Estimates for ideal, clean interfaces

| Crystal | Method | Remark | Interfacial work of separation [J/m2] |
|---|---|---|---|
| GeO₂(110) [P4₂/mnm]/RbIO₃(112̄0) [R3m] stack | ML-estimated r2SCAN+rVV10 | - | 1.3 |
| TaS₃(102̄) [P2₁/m]/LiPd(101̄0) [P6̄m2] stack | ML-estimated r2SCAN+rVV10 | - | 1.25 |
| Ni₃P(110) [I4̄]/Cs₂P₃(111) [Fmmm] stack | ML-estimated r2SCAN+rVV10 | this method failed a lab check: work of separation | 0.87 |
| HgCdTe₂(001) [P4̄m2] [zincblende (100)]/Sr₄P₂O(001) [I4/mmm] stack | ML-estimated r2SCAN+rVV10 | - | 0.78 |
| In(110) [I4/mmm]/TaP(001) [I4₁md] stack | ML-estimated r2SCAN+rVV10 | - | 3.29 |
| Co₂Si(100) [Pnma]/Ag₂BaSnS₄(001) [I222] stack | ML-estimated r2SCAN+rVV10 | this method failed a lab check: work of separation | 2.34 |
| Pbam Y4C5(100) on Fm-3m Ni(111) | ML-estimated r2SCAN+rVV10 | - | 2.31 |
| NiAl(110) [Pm3̄m]/MoN(112̄0) [P6₃mc] stack | ML-estimated r2SCAN+rVV10 | - | 2.91 |
| Pm-3m FeNi3(110) on Pm-3m KMgF3(110) | ML-estimated r2SCAN+rVV10 | this method failed a lab check: work of separation | 0.66 |
| F-43m Li2AgSb(110) on P-4m2 HgCdTe2(112) [zincblende (110)] | ML-estimated r2SCAN+rVV10 | - | 1.05 |
| FeSn(101̄0) [P6/mmm]/PbI₂(0001) [P6₃mc] stack | ML-estimated r2SCAN+rVV10 | this method failed a lab check: work of separation | 0.26 |
| P21/m Nb2Se3(10-1) on Fm-3m Ni(110) | ML-estimated r2SCAN+rVV10 | - | 1.94 |
| Pb(100) [Fm3̄m]/NbP(001) [I4₁md] stack | ML-estimated r2SCAN+rVV10 | - | 2.5 |
| ZnAl₂S₄(111) [Fd3̄m]/ZrO₂(111) [Fm3̄m] stack | ML-estimated r2SCAN+rVV10 | - | 1.43 |
| CaAg(001) [Cmcm]/HoMg(110) [Pm3̄m] stack | ML-estimated r2SCAN+rVV10 | - | 1.56 |
| AgGaTe₂(110) [I4̄2d]/CdSnAs₂(101) [I4̄2d] stack | ML-estimated r2SCAN+rVV10 | - | 0.58 |
| LaPt₂(100) [Fd3̄m]/Ir(111) [Fm3̄m] stack | ML-estimated r2SCAN+rVV10 | - | 3.47 |
| Cu(110) [Fm3̄m]/ScNi₂(110) [Fd3̄m] stack | ML-estimated r2SCAN+rVV10 | - | 3.95 |
| SrSn₂As₂(0001) [R3̄m]/B₁₃C₂(0001) [R3̄m] stack | ML-estimated r2SCAN+rVV10 | - | 1.41 |
| Ta(110)–C49-type TiSi₂(010) interface | ML-estimated r2SCAN+rVV10 | this method has passed no lab check, and failed one on pairs that react | 4.3 |
| In(110) [I4/mmm]/CsAu(110) [Pm3̄m] stack | ML-estimated r2SCAN+rVV10 | this method failed a lab check: work of separation | 0.77 |
| Fm-3m Pt(110) on P42/mnm MgH2(110) | ML-estimated r2SCAN+rVV10 | this method failed a lab check: work of separation | 2.72 |
| R32 Ni3Se2(01-12) on F-43m AlSb(110) | ML-estimated r2SCAN+rVV10 | this method failed a lab check: work of separation | 1.31 |
| Fm-3m Ir(100) on I41/a BaMoO4(101) | ML-estimated r2SCAN+rVV10 | this method failed a lab check: work of separation | 0.85 |
| Nd(0001) [P6₃/mmc]/CaF₂(111) [Fm3̄m] stack | ML-estimated r2SCAN+rVV10 | this method failed a lab check: work of separation | 0.78 |
| PrMg₂(100) [Fd3̄m]/NbN(100) [Fm3̄m] stack | ML-estimated r2SCAN+rVV10 | - | 2.2 |
| Pm-3m CoGa(110) on I4/mmm Cs2HgO2(110) | ML-estimated r2SCAN+rVV10 | this method failed a lab check: work of separation | 0.6 |
| Tl(0001)–SrO(001) interface | ML-estimated r2SCAN+rVV10 | this method failed a lab check: a work of adhesion's change between two substrates | 0.56 |
| HfN(100) [Fm3̄m]/NaInSe₂(112̄0) [R3̄m] stack | ML-estimated r2SCAN+rVV10 | this method failed a lab check: work of separation | 1.43 |
| Fm-3m Ir2P(110) on Cmcm Sr2Ta2O7(010) | ML-estimated r2SCAN+rVV10 | this method failed a lab check: work of separation | 1.08 |
| NbGe₂(101̄0) [P6₂22]/BeSe(100) [F4̄3m] stack | ML-estimated r2SCAN+rVV10 | this method failed a lab check: work of separation | 1.49 |
| V(100) [Im3̄m]/InN(112̄0) [P6₃mc] stack | ML-estimated r2SCAN+rVV10 | this method failed a lab check: work of separation | 5.07 |